Rough figures, taken from calculations and perturbed at random.

According to approximate DFT-r2SCAN, the energy change on moving the impurity from the main interface site to a substitutional site in the silicon interior for Mg in place of Ge or Si at the interface of Si0.75Ge0.25 on Si(110) (1.19×10¹⁴ per cm²) (remark: another sort of site lies lower; the alloy is an ordered stand-in) equals 0.2 eV.
The approximate DFT-HSE06 value of the metastable transition level ε(-/2-) measured down from the CBM for an oxygen–vacancy defect pair (O_As–V_As) in zincblende AsGa (remark: O_As–v_As(-2) can rearrange into a lower defect; the host may rearrange around O_As–v_As(-2); O_As–v_As can rearrange into a lower defect) is 0.65 eV.
Evaluating the unrelaxed work of separation W_sep for 1L antimonene on a NbS2 electrode with approximate r²SCAN+rVV10 gives about 0.65 J/m2.
Going by approximate DFT-r2SCAN, the upper limit on E_mig for 3D diffusion for In_i diffusion in wurtzite OZn (charge state +3) (remark: r2SCAN's barrier changed by +0.34 eV from the smaller supercell to the larger, so it may not be converged in the cell's size) should be about 1.82 eV.
Q: What is the approximate DFT-HSE06 pairing energy for Li_Zn[-] + F_i[-] ⇌ (Li_Zn-F_i)[2-] (positive if bound) for Li on Zn's site next to interstitial F in InGaZnO4 (P2/m, an ordered alloy) (remark: Li_Zn–F_i can rearrange into a lower defect; F_i can rearrange into a lower defect)? A: about -0.20 eV.
The entry for an arsenic–arsenic defect pair (As_Si–As_Si) in 4H-CSi (P63mc) (remark: a level of As_Si–As_Si(0) may be missing) records the approximate DFT-HSE06 pairing energy for neutral pair from neutral constituents (positive if bound) as -0.42 eV.
As for a Σ11(113) grain boundary in Ir with S for its roomy atom, in a 3-fold cell, the mean segregation energy ΔE_seg per point defect with approximate LDA (Quantum ESPRESSO, on a learned potential's structure) comes out at about -0.18 eV.
If approximate DFT-HSE06 is used for Au_i diffusion in wurtzite OZn (charge state +1), the resulting 3D migration barrier is about 0.8 eV.
